Machine-learning estimates, not calculations

1. alpha-Al2O3 (R-3c), In on Al's site next to Mg on Al's site: ML-HSE06 binding energy of the pair in charge state +1 0.18 eV
2. wurtzite GaN (P63mc), Sn substituting for Ga next to interstitial Li: ML-HSE06 binding energy of the pair in charge state +2 -0.45 eV
3. 2H-MoS2 (P63/mmc), interstitial N beside Ta on the Mo site: ML-estimated HSE06 Fermi-level-dependent binding energy at mid-gap 0.64 eV
4. w-AlN, phosphorus in place of one aluminum atom paired with a hydrogen interstitial: ML-estimated HSE06 binding energy of the pair in charge state -3 0.09 eV